Output of a DFT surrogate for real and hypothetical materials (not calculations):

formula	space group	system	method	ionization potential [eV]
SnAc2O	P3121	(10-14)-oriented surface, from the bulk band edges	ML-DFT (r2SCAN)	3.09
AlSi4C4N	Pmc21	(110)-oriented surface, from the bulk band edges	ML-DFT (r2SCAN)	5.63
Cu3V7ThH3O24	P1	(110)-oriented surface, from the bulk band edges	ML-DFT (r2SCAN)	7.64
BaScIrO6	P312	(11-20) surface, from the bulk band edges	ML-hybrid DFT (HSE06)	6.71